A fitted model's guesses for known or invented materials (not first-principles results)

an ML model of a dielectric-dependent hybrid + SOC run on BaTiO3/NaSb0.5Nb0.5O3 heterojunction, strained to SrHf0.5Ge0.5O3 (001) (remark: this method failed a lab check) finished: ΔE_c (NaNb0.5Sb0.5O3 relative to BaTiO3) = 0.54 eV
ML-r2SCAN meta-GGA run on a-Co–W–Zr (78 at.% Co, 13 at.% W and 9 at.% Zr) (remark: a learned potential made the glass; the modulus is about 15% above a fully relaxed glass's) finished: E = 159 GPa
ML-HSE06 hybrid DFT run on MgCrTiS4 (space group Pmma, #51) finished: predicted band-gap energy = 1.20 eV
ML-r2SCAN+rVV10 run on melt-quenched amorphous hafnium barium oxide (Ba/(Hf+Ba) = 0.12) (remark: a learned potential made the glass) finished: per-atom formation energy = -3.70 eV/atom
ML-HSE06 hybrid DFT run on (100)-oriented ordered SeTe3P surface (space group P2_1/c, #14), from the bulk band edges finished: E_vac − E_VBM = 5.33 eV
ML-r2SCAN with HSE06 band edges run on TaMoN/AlN(10-10) Schottky contact (remark: this method failed a lab check) finished: n-SBH = 2.66 eV
ML-r2SCAN meta-GGA run on (20-21)-oriented Y3Ni2In3 surface (space group P-62m, #189) finished: r²SCAN adsorption energy of S = -3.02 eV
ML-RPBE run on (113)-oriented BaCu4Ni3 surface (space group P4/mmm, #123) finished: ΔE_ads(OH) at the RPBE level = -0.84 eV
ML-HSE06 + SOC run on GaSb0.75As0.25/AlSb0.6875As0.3125 heterojunction, strained to In0.8125Ga0.1875P (110) (remark: this method failed a lab check) finished: ΔE_v (GaAs0.25Sb0.75 relative to AlAs0.3125Sb0.6875) = 0.50 eV
ML-r2SCAN meta-GGA run on (001)-oriented V4Au2Ag3 surface (space group I4/mmm, #139) finished: WF = 4.17 eV
ML-r2SCAN meta-GGA run on ordered CuIn1.5Al0.5 (space group P-4m2, #115) finished: plasma energy ħω_p (r2SCAN) = 7.97 eV
ML-r2SCAN+rVV10 run on amorphous Ag89Zr11 oxide (remark: a learned potential made the glass) finished: per-atom formation energy = -1.00 eV/atom